All results below come from a machine-learned surrogate that estimates what the named method would give; none is a calculation or measurement. Some random noise has been added.

Using ML-predicted r2SCAN, we find that the solute segregation energy (energy with the dopant at its preferred interface site less that with it in the semiconductor) for an interface between Mo3Si and Si(111) containing an interstitial Mo atom (remark: an idealized interface) is -2.1 eV.
As for an adsorbed Au atom immediately neighbouring substitutional Zn on the Mo site in monolayer MoS2, the complex binding energy (sum of the two neutral formation energies minus that of the neutral pair) with ML-predicted HSE06 comes out at 1.4 eV.
For the impurity-modified work of separation for an interface holding O at an areal density of 9.9 nm^-2 between Cr(110) and N-ended Ti3AlN(001) (antiperovskite structure) (remark: this method has passed no lab check, and failed one on pairs that react), the ML-predicted r2SCAN+rVV10 value is 2.2 J/m2.
With ML-predicted r2SCAN+rVV10, the film-substrate work of separation (including relaxation, with the impurity remaining on the surface where it is more stable) for the Be(0001)/Mo-ended MoB2(0001) (rhombohedral MoB2 structure) boundary decorated with N at 1/2 monolayer coverage (remark: this method has passed no lab check, and failed one on pairs that react) is 3.05 J/m².
With the ML-predicted r2SCAN functional, the dopant segregation energy (best interface site relative to the semiconductor interior, negative if the interface is preferred) for the alpha-FeSi2/Si(001) interface with one As atom in place of a host Si atom (remark: an idealized interface) works out to -0.6 eV.
Estimated best-site segregation energy (interface minus semiconductor interior) for C at a site normally held by Si at the interface of Si(111) with an overlayer of Rh2Sn (relaxed from COD 1522864) (remark: an idealized interface) (ML-predicted r2SCAN): -0.8 eV.
The ML-predicted r2SCAN+rVV10 result for the interfacial work of separation of Bi(0001) on orthorhombic perovskite-type LaScO3(010) with 6.9 C atoms per square nanometre trapped beneath the film (remark: this method failed a lab check: a work of adhesion's change between two substrates) is about 0.4 J/m2.
According to ML-predicted HSE06, the defect-defect binding energy for substitutional P on the O site adjacent to a single Si atom replacing O in polar orthorhombic HfO2 (remark: all defects neutral) equals 1.21 eV.
The value we adopt for the ML-predicted HSE06 cluster binding energy (isolated neutral vacancy and dopants minus the neutral cluster) of the dopant-decorated vacancy S3PV in silicon is about 10.0 eV.
The entry for the Zn-on-Ge substitution directly beside one Ag atom in place of a host Ge atom in SiGe, ordered as zinc blende (the real alloy is random) records the ML-predicted HSE06 defect binding energy (pair and separate parts all uncharged, positive means bound) as 0.6 eV.
For one Zn atom in an interstitial position at the buried interface of GdSi2-covered Ge(111) (remark: an idealized interface), ML-predicted r2SCAN gives the interface segregation energy (referenced to the dopant inside the semiconductor, negative if the best interface site attracts it) as -2.53 eV.
